| Compound | Symmetry | Functional | Result |
|---|---|---|---|
| Ga3Au2Ca2 | C2/m | ML-r²SCAN | bulk modulus of elasticity 66 GPa |
| LaYCr2Au2O12 | Cm | ML-r²SCAN+U | S-wave velocity VS 1.9 km s⁻¹ |
| AuMg2BaSi | I-4m2 | ML-r²SCAN | hyperbolic bandwidth 0.00 eV |
| ordered In0.75Al0.25P | P-43m | ML-r²SCAN | highest longitudinal-optic (LO) polar mode frequency 417 cm-1 |